Output of a DFT surrogate for real and hypothetical materials (not calculations).

[ML-hybrid DFT (HSE06)] Hf3SnO8 (P2), Fe on Hf's site (remark: further charges may be stable): (0/-) thermodynamic transition level above the valence band edge = 1.04 eV
[ML-DFT (r2SCAN)] amorphous Zr64Ir23Ta13 (remark: a learned potential made the glass): material density = 10.31 g cm⁻³
[ML-HSE06+SOC] interface of In0.0625Al0.625Ga0.3125As with Si1−xGex (x = 0.75), strained to GaAs (001) (remark: this method failed a lab check): band offset VBM(In0.0625Al0.625Ga0.3125As) − VBM(Si0.25Ge0.75) = -0.73 eV
[ML-r2SCAN+rVV10] Bi (R-3m), dilute Ge solute: heat of solution ΔH_sol from the pure element = 0.67 eV
[ML-DFT (r2SCAN)] NH4FeBr3 (P1): Tr(κ_L)/3 of the isotopically pure material at 300 K (BTE, r2SCAN functional) = 1.07 W/m-K
[ML-DFT (r2SCAN)] trigonal ordered Sr0.5Ca0.5MgGe (P-3m1, trigonal) (remark: without LO-TO splitting): highest optical phonon frequency at Γ = 290 cm⁻¹
[ML-hybrid DFT (HSE06)] Mg2C (Fm-3m), Ni on Mg's site (remark: further charges may be stable): (0/-) thermodynamic transition level above the valence band edge = 0.80 eV
[ML-HSE06+SOC] interface of In0.375Ga0.625As0.125Sb0.875 with In0.1875Al0.3125Ga0.5As0.375Sb0.625, strained to InAs (001) (remark: this method failed a lab check): band offset VBM(In0.375Ga0.625As0.125Sb0.875) − VBM(In0.1875Al0.3125Ga0.5As0.375Sb0.625) = 0.33 eV
[ML-DFT (r2SCAN)] tetragonal Ba2CaHf2O7(001) slab (I4/mmm, tetragonal): E_vac − E_VBM = 3.99 eV
[ML-DFT (r2SCAN)] cubic Ir2VZn(331) slab (Fm-3m, cubic): γ_surf = 2.25 J m⁻²
[ML-DFT (r2SCAN)] tetragonal Ca3Fe9B2Rh3C6 (I-4m2, tetragonal) (remark: without LO-TO splitting): highest optical phonon frequency at Γ = 933 cm⁻¹
[an ML model of a dielectric-dependent hybrid+SOC] interface of CaSnO3 with LaGaO3, strained to YInO3 (001) (remark: this method failed a lab check): band offset CBM(LaGaO3) − CBM(CaSnO3) = 1.43 eV
[ML-DFT (r2SCAN)] amorphous Ti39Na37Mo12Al12 (remark: a learned potential made the glass): material density = 3.25 g cm⁻³
[ML-hybrid DFT (HSE06)] orthorhombic KYMgTe3 (Cmcm, orthorhombic): predicted VBM–CBM gap = 2.33 eV
[ML-r2SCAN+rVV10] non-crystalline InNiOH (atomic ratio In:Ni:O:H = 56:19:3:22, density 2.008 g/cm³) (remark: a learned potential made the glass): formation energy = -0.08 eV per atom
[ML-r2SCAN+rVV10 with HSE06 band edges] monoclinic La2SiO5(100)/rhombohedral GeTe(11-20): band offset VBM(La2SiO5) − VBM(GeTe) = -3.08 eV